Calculated results with some random noise added

Crystal, Symmetry, Case, Functional, Remark, Result
monoclinic zirconium oxide, No. 14, defect pair of the F interstitial and C incorporated on the O sublattice (F_i–C_O), approximate HSE, C_O–F_i(+2) can rearrange into a lower defect; C_O–F_i(0) can rearrange into a lower defect; the host may rearrange around C_O–F_i(0); C_O–F_i can rearrange into a lower defect, (+2/0) level relative to the valence band maximum 2.98 eV
zinc-blende boron monoarsenide, -, As-on-B antisite (AsB), approximate HSE, -, (+2/+1) level relative to the valence band maximum 0.96 eV
monoclinic HfO2, P21/c, Al on Hf's site next to Ba on Hf's site, approximate HSE, the host may rearrange around Al_Hf–Ba_Hf(-1), (−1/−3) level relative to the valence band maximum 2.14 eV
disilicon dinitride oxide, No. 36, defect pair of an O vacancy defect and C incorporated on the N sublattice (VO–CN), approximate HSE, at or just beyond a band edge in HSE06, (−2/−3) level relative to the valence band maximum 6.66 eV
HfSiO4, I41/amd, Al on Si's site next to N on O's site, approximate HSE, the host may rearrange around Al_Si–N_O(+2), (+2/−1) level relative to the valence band maximum 1.8 eV
2H-molybdenum(IV) sulfide, No. 194, defect pair of a Mo vacancy defect and Ti incorporated on the Mo sublattice (VMo–TiMo), approximate HSE, -, (−1/−2) level relative to the valence band maximum -0.06 eV
cubic diamond (carbon), -, defect pair of a substitutional Sn atom and a substitutional Mg atom (SnC–MgC), approximate HSE, -, (0/−1) level relative to the valence band maximum 4.63 eV
B1 magnesium monoxide, -, defect pair of the H interstitial and Ti incorporated on the Mg sublattice (H_i–Ti_Mg), approximate HSE, -, (+1/0) level relative to the valence band maximum 4.35 eV
α-aluminium oxide, -, defect pair of Ti incorporated on the Al sublattice and C incorporated on the O sublattice (TiAl–CO), approximate HSE, C_O–Ti_Al(+7) may not be converged; C_O–Ti_Al(+5) may not be converged; the host may rearrange around C_O–Ti_Al(+7), (+7/+5) level relative to the valence band maximum 0.45 eV
wurtzite beryllium monoxide, No. 186, defect pair of the H interstitial and Li incorporated on the Be sublattice (H_i–Li_Be), approximate HSE, -, (0/−2) level relative to the valence band maximum 6.36 eV
beta-trisilicon tetranitride, No. 176, defect pair of a Si-on-N antisite and a Si-on-N antisite (SiN–SiN), approximate HSE, -, (0/−2) level relative to the valence band maximum 4.76 eV
A-type lanthanum(III) oxide, -, defect pair of a La vacancy defect and F incorporated on the O sublattice (VLa–FO), approximate HSE, the host may rearrange around F_O–v_La(+1); the host may rearrange around F_O–v_La(0); F_O–v_La can rearrange into a lower defect, (+1/0) level relative to the valence band maximum 1.12 eV